Estimates from a network trained on simulations for known or invented materials.

PbHfO3/PbHf0.25Sn0.75O3 on BaSnO3(001) by an ML model of a dielectric-dependent hybrid+SOC (remark: this method failed a lab check) => CBO (second layer relative to the first layer) -0.13 eV
BaSnO3/Sr0.5Pb0.5Hf0.75Ge0.25O3 heterojunction, coherently strained to (001)-oriented PbGeO3 by an ML model of a dielectric-dependent hybrid+SOC (remark: this method failed a lab check) => CBO (second layer relative to the first layer) 1.81 eV
LaAl0.5Y0.5O3/KTa0.5Sb0.5O3 on SrTiO3(001) by an ML model of a dielectric-dependent hybrid+SOC (remark: this method failed a lab check) => CBO (second layer relative to the first layer) -1.86 eV
PbZrO3/SrxPb1−xZrO3 (x = 0.5) heterojunction, coherently strained to (001)-oriented LaGaO3 by an ML model of a dielectric-dependent hybrid+SOC (remark: this method failed a lab check) => CBO (second layer relative to the first layer) 0.86 eV